Estimates, from a fitted model

For each compound: ML-estimated elastic stiffness constant C44 [GPa]; ML-estimated characteristic Debye temperature [K]; ML-estimated volume per atom [Å^3]
ordered Li₀.₅Rb₀.₅Cl = 7.4, 223, 26.7
Ba₀.₉₈Sr₀.₀₂F₂ = 24.5, 283, 19.79
Ba₁.₈Sr₀.₂LaTaCu₂O₈ = 62, 396, 13.46
AgNiI₃ = 6.3, 125, 29.9
Sr₂CaMn₂O₇ = 80, 508, 11.98
LiClO₃ = 13.4, 352, 12.67
Nb₀.₆Ta₂.₄Sn = 37.9, 204, 18.39
Te(WO4)2 = 32.0, 285, 13.67
B₂Fe₂HoSn = 85, 420, 13.29
K₃YSe₃ (R3m, #160) = 10.9, 196, 32.7
RuSe₂.₃₆F₀.₆₄ = 31.8, 260, 19.09
TeB = 18.8, 257, 21.2
Rh₀.₈₁Ir₀.₁₉O₂ = 94, 462, 10.44
Gd6Si2O13 = 63, 406, 13.30
Mo3Sb5.6Te1.4 = 74, 277, 22.5
Pt₀.₈₉Sb₀.₁₁ = 57, 197, 15.61